# Learned estimates of DFT results for possibly hypothetical materials (not simulated directly)

* Pa-3 CuS2(110) on Pnma CaSnO3(001): ML-r2SCAN+rVV10 with HSE06 band edges (remark: this method failed a lab check) electron barrier 1.47 eV
* tetragonal KrF2(112) covered by orthorhombic IrGe(001): ML-r2SCAN+rVV10 with HSE06 band edges (remark: this method failed a lab check) electron barrier 1.07 eV
* SiC(110) (F-43m) covered by tetragonal Ni3P(110): ML-r2SCAN+rVV10 with HSE06 band edges (remark: this method failed a lab check) electron barrier 0.71 eV
* Fd-3m ZrW2(111) on P41212 SiO2(001): ML-r2SCAN+rVV10 with HSE06 band edges (remark: this method failed a lab check) electron barrier 2.76 eV
* PbFCl-type LaSF(001) covered by tetragonal FePt(100): ML-r2SCAN+rVV10 with HSE06 band edges (remark: this method failed a lab check) electron barrier -0.09 eV
* half-Heusler TmNiSb(110) covered by hexagonal ScB2(11-20): ML-r2SCAN+rVV10 with HSE06 band edges (remark: this method failed a lab check; 4f levels left out) electron barrier 0.17 eV
* monoclinic Ga2S3(010) covered by tetragonal Mo2B(001): ML-r2SCAN+rVV10 with HSE06 band edges (remark: this method failed a lab check) electron barrier 1.21 eV
* tetragonal HgCdTe2(100) [zincblende (110)] covered by rock-salt HoAs(100): ML-r2SCAN+rVV10 with HSE06 band edges (remark: this method failed a lab check; 4f levels left out) electron barrier -0.09 eV
* P63/mmc Pt2B(0001) on I-42d ZnGeP2(110): ML-r2SCAN+rVV10 with HSE06 band edges (remark: this method failed a lab check) electron barrier 1.12 eV
* P6222 NbGe2(10-11) on P21/c HfO2(11-1), fit 2: ML-r2SCAN+rVV10 with HSE06 band edges (remark: this method failed a lab check) electron barrier 1.88 eV
* orthorhombic PtO2(110) covered by orthorhombic Pt3Ge2(100): ML-r2SCAN+rVV10 with HSE06 band edges (remark: this method failed a lab check) electron barrier 0.89 eV
* perovskite GdScO3(110) covered by orthorhombic V3B4(001): ML-r2SCAN+rVV10 with HSE06 band edges (remark: this method failed a lab check; 4f levels left out) electron barrier 2.27 eV
* tetragonal CdGeAs2(110) covered by fcc Au(111): ML-r2SCAN+rVV10 with HSE06 band edges (remark: this method failed a lab check) electron barrier 0.04 eV
* half-Heusler LiZnN(110) covered by WC-type MoP(10-11): ML-r2SCAN+rVV10 with HSE06 band edges (remark: this method failed a lab check) electron barrier 0.33 eV
* rhombohedral Al2O3(01-12) covered by WC-type MoP(10-10): ML-r2SCAN+rVV10 with HSE06 band edges (remark: this method failed a lab check) electron barrier 3.91 eV
* Pm-3m HoTl(110) on P21/c La2Si2O7(001): ML-r2SCAN+rVV10 with HSE06 band edges (remark: this method failed a lab check; 4f levels left out) electron barrier 2.06 eV